Estimated by a model fitted to DFT

{"compound": "monoclinic HfO2", "system": "Nb on the Hf sublattice immediately neighbouring substitutional Nb on the Hf site", "method": "estimated HSE06", "remark": "shallow levels aren't counted", "-1/-2 thermodynamic level (from VBM) [eV]": 4.8}
{"compound": "wurtzite AlN", "system": "nearest-neighbour pair of Mo at a site normally held by Al and one Sc atom in place of a host Al atom", "method": "estimated HSE06", "remark": "shallow levels aren't counted", "location of ε(+3/+2) above the valence band edge [eV]": 0.94}